Estimated by a model fitted to DFT

Q: What does surrogate r2SCAN+rVV10 give for a film of B2 TiTc (111) on cubic TiN (100)?
A: The work of separation W$_{sep}$ is 3 J m⁻².

Q: What does surrogate r2SCAN+rVV10 give for a film of CsCl-type YbIn (100) on β-Ta$_2$N (0001)?
A: The work of separation W$_{sep}$ is 3.2 J m⁻².

Task: estimate the surrogate r2SCAN+rVV10 result for the interface between Pb (111) and Sr-terminated orthorhombic perovskite-type SrHfO$_3$ (010) (remark: this method failed a lab check: a work of adhesion's change between two substrates).
Answer: work of separation W$_{sep}$ 0.6 J m⁻²

Task: estimate the surrogate r2SCAN+rVV10 result for Pm-3m YbIn(111) on F-43m CdTe(100) (remark: this method failed a lab check: work of separation).
Answer: work of separation W$_{sep}$ 1.2 J m⁻²

Task: estimate the surrogate r2SCAN+rVV10 result for a film of tetragonal K$_2$PdCl$_4$ (201) on tetragonal ZrO$_2$ (100).
Answer: work of separation W$_{sep}$ 0.6 J m⁻²

Q: What does surrogate r2SCAN+rVV10 give for a film of cubic PdCu$_3$ (110) on cubic KZnF$_3$ (110) (remark: this method failed a lab check: work of separation)?
A: The work of separation W$_{sep}$ is 0.7 J m⁻².

Q: What does surrogate r2SCAN+rVV10 give for the interface between Al (001) and B-terminated aluminium diboride-type MgB$_2$ (10−14) (remark: this method has passed no lab check, and failed one on pairs that react)?
A: The work of separation W$_{sep}$ is 1.8 J m⁻².

Q: What does surrogate r2SCAN+rVV10 give for a film of bcc Na (100) on tetragonal TiH$_2$ (112)?
A: The work of separation W$_{sep}$ is 0.7 J m⁻².

Q: What does surrogate r2SCAN+rVV10 give for a film of cubic Ti$_2$C (111) on cubic ZnGa$_2$O$_4$ (111) (remark: this method failed a lab check: work of separation)?
A: The work of separation W$_{sep}$ is 4 J m⁻².

Task: estimate the surrogate r2SCAN+rVV10 result for a film of hexagonal LaGa$_2$ (0001) on ZrSi2-type HfGe$_2$ (021).
Answer: work of separation W$_{sep}$ 2.5 J m⁻²

Task: estimate the surrogate r2SCAN+rVV10 result for a film of rhombohedral RbNdO$_2$ (0001) on hexagonal ZnS (10-10) [4H polytype].
Answer: work of separation W$_{sep}$ 0.5 J m⁻²

Task: estimate the surrogate r2SCAN+rVV10 result for a film of trigonal NiTe$_2$ (0001) on fcc Pt (111).
Answer: work of separation W$_{sep}$ 2.2 J m⁻²

Task: estimate the surrogate r2SCAN+rVV10 result for a film of orthorhombic BaSiN$_2$ (010) on cubic CuCl (110).
Answer: work of separation W$_{sep}$ 0.6 J m⁻²

Q: What does surrogate r2SCAN+rVV10 give for the interface between Au (001) and rutile-type MgF$_2$ (110) (remark: this method failed a lab check: a work of adhesion's change between two substrates)?
A: The work of separation W$_{sep}$ is 0.5 J m⁻².

Task: estimate the surrogate r2SCAN+rVV10 result for a film of NaTl-type LiGa (111) on cubic PdCu$_3$ (111).
Answer: work of separation W$_{sep}$ 2 J m⁻²

Q: What does surrogate r2SCAN+rVV10 give for P63/mmc Co(0001) on I41/amd MoB(001)?
A: The work of separation W$_{sep}$ is 5.4 J m⁻².

Q: What does surrogate r2SCAN+rVV10 give for a film of hexagonal NbSe$_2$ (0001) on orthorhombic Zn$_2$SnO$_4$ (101) [spinel (111)] (remark: this method failed a lab check: work of separation)?
A: The work of separation W$_{sep}$ is 0.7 J m⁻².

Q: What does surrogate r2SCAN+rVV10 give for a film of antiperovskite Ti$_3$AlN (110) on B$_{27}$-TiB (001)?
A: The work of separation W$_{sep}$ is 5.1 J m⁻².

Task: estimate the surrogate r2SCAN+rVV10 result for a film of cubic PtAl (100) on rhombohedral CrGeTe$_3$ (0001) (remark: this method failed a lab check: work of separation).
Answer: work of separation W$_{sep}$ 0.7 J m⁻²

Q: What does surrogate r2SCAN+rVV10 give for a film of cubic AlAs (110) on tetragonal AlInAs$_2$ (100) [zincblende (110)]?
A: The work of separation W$_{sep}$ is 1.9 J m⁻².

Task: estimate the surrogate r2SCAN+rVV10 result for a film of cubic ZrO$_2$ (111) on trigonal CaMg$_2$Bi$_2$ (0001).
Answer: work of separation W$_{sep}$ 0.8 J m⁻²

Task: estimate the surrogate r2SCAN+rVV10 result for the interface between Pb (001) and orthorhombic perovskite-type CaZrO$_3$ (001) (remark: this method failed a lab check: a work of adhesion's change between two substrates).
Answer: work of separation W$_{sep}$ 0.4 J m⁻²

Q: What does surrogate r2SCAN+rVV10 give for a film of 1:2 ordered perovskite Ba$_3$MgNb$_2$O$_9$ (11-20) on orthorhombic P$_2$O$_5$ (100)?
A: The work of separation W$_{sep}$ is 1.2 J m⁻².

Task: estimate the surrogate r2SCAN+rVV10 result for a film of TiSi$_2$ (001) [Fddd] on orthorhombic YGe$_3$ (010).
Answer: work of separation W$_{sep}$ 2.4 J m⁻²